Estimates from a network trained on simulations for known or invented materials (not simulated directly):

monoclinic Cs3PuTi3Fe2O12 (Pm, no. 6); ML-DFT-r2SCAN; mean electron mass: 11 electron masses
monoclinic lithium gold bromide (LiAuBr4) (P21/c, no. 14); ML-r²SCAN+rVV10; estimated band gap: 1.2 eV
trigonal intermetallic Rh2Ag (01-12) surface (P-3m1, no. 164); ML-r²SCAN+rVV10; surface energy: 2.1 J/m²
orthorhombic EuBr3 (europium tribromide) (Cmcm, no. 63), (041)-oriented surface; ML-r²SCAN+rVV10; work function: 6.8 eV
Co-Zn-Zr glass (13 at.% Zn and 12 at.% Zr, balance Co); ML-DFT-r2SCAN (remark: a learned potential made the glass); formation energy: 0.0 eV/atom
triclinic aluminum thallium rhodium fluoride (Al2Tl3RhF18) (P-1, no. 2); ML-r²SCAN+U and HSE06; electronic permittivity: 2.6
Pd(111) on AlN(10−10) (wurtzite structure); ML-r²SCAN+rVV10 with HSE06 band edges; electron barrier: 3.6 eV
Sr(111) on PbWO4(001) (scheelite structure); ML-r²SCAN+rVV10 (remark: this method failed a lab check); work of separation: 1.5 J/m²
Be2SnGeN4 (R3c); ML-DFT-r2SCAN; mean lattice thermal conductivity with one isotope of each element at 300 K by the Boltzmann equation in r2SCAN: 29 W/(m K)
tetragonal CaAgSeF (P4/nmm, no. 129); ML-DFT-r2SCAN; electronic permittivity: 5.5
trigonal strontium gallium copper boride (Sr6Ga3Cu3B) (P3m1, no. 156); ML-r²SCAN+rVV10; estimated band gap: 0.0 eV
tetragonal ordered Cd0.5Zn0.5O (P-4m2, no. 115); ML-DFT-r2SCAN; static permittivity: 12